Estimates from a network trained on simulations for known or invented materials (not simulated directly)

We ran ML-HSE06 on Ba1 Bi1 K1 O6 W1 (P2_1/m) and found that its estimated energy gap is 3.62 eV.
We ran ML-r²SCAN on a neutral Sc vacancy in BiSc6Se3 (P21/m) (Sc-rich) and found that its formation energy E_f is 0.60 eV.
When Bi1 Ge1 O6 Ta1 (P2_1) is calculated with ML-r2SCAN and r2SCAN+rVV10, the ε_s is 31.0.
When a-B27Fe26Sc4Zr43 is calculated with ML-r²SCAN (remark: a learned potential made the glass; the modulus is about 15% above a fully relaxed glass's), the Young's modulus E is 114 GPa.
We ran ML-revTPSS on Sc10In25Os3Pd2 (R-3m) and found that its estimated energy gap is 0.00 eV.
When non-crystalline Si0.57Lu0.36La0.07OxNy (N/(N+O) = 0.17) is calculated with ML-r²SCAN (remark: a learned potential made the glass), the formation energy per atom (ΔE_f) is -2.76 eV atom⁻¹.
We ran ML-r2SCAN+rVV10 on non-crystalline In0.47Hf0.41Si0.12O1.765 (remark: a learned potential made the glass) and found that its density is 7.42 g/cm^3.
When Fm-3m Al(100) on Pmn21 Cu3PSe4(110) is calculated with ML-r2SCAN+rVV10 with HSE06 band edges (remark: this method failed a lab check), the electron injection barrier is 0.50 eV.